These calculated values have been blurred a little, so none is exact.

The value we adopt for the approximate r2SCAN+rVV10 with HSE06 band edges CBM of PtTeSe relative to SnSe₂ of PtTeSe on SnSe2 is about 0.32 eV.
For Bi in place of As at the interface of Al0.5Ga0.5As on GaAs(001) (0.78×10¹⁴ per cm²), we find the approximate DFT (r2SCAN) change in band lineup (Al₀.₅Ga₀.₅As minus GaAs) to be about 0.0 eV.
For the (-1/-2) double acceptor level above the valence band of Be replacing Ga neighboring a missing Ga atom in wurtzite GaN (remark: Be_Ga–v_Ga can rearrange into a lower defect), approximate DFT (r2SCAN) yields 1.0 eV.
Note on C on P's site next to Mg on In's site in zinc-blende InP (F-43m) (remark: the host may rearrange around C_P–Mg_In(+2)): pair binding energy (energy cost of separating the pair) for C_P⁻¹ + Mg_In⁻¹ + 4 h⁺ ⇌ (C_P–Mg_In)⁺² with approximate hybrid DFT (HSE06) is about 0.18 eV.
Evaluating the unrelaxed work of adhesion for the NbC (100)/1L-InSe junction with approximate r2SCAN+rVV10 gives 0.50 J/m^2.
